Machine-learning estimates, not calculations

compound & functional & remark & work of separation (WoS) [J m⁻²] \\
\hline
Fm$\bar{3}$m Cu(111)/P6$_{3}$/mmc Hf$_{2}$S(0001) junction & ML-r²SCAN+rVV10 & - & 3.9 \\
I4/mmm Rb2HgO2(001) on P42/mnm MgSb2O6(100) & ML-r²SCAN+rVV10 & - & 0.4 \\
Pnnm CrB$_{4}$(101)/Imm2 Cu$_{2}$SnTe$_{3}$(101) junction & ML-r²SCAN+rVV10 & - & 1.6 \\
P6$_{3}$/m Nb$_{3}$Te$_{4}$(10$\bar{1}$0)/P3$_{2}$21 SiO$_{2}$(10$\bar{1}$0) junction & ML-r²SCAN+rVV10 & this method failed a lab check: work of separation & 1.5 \\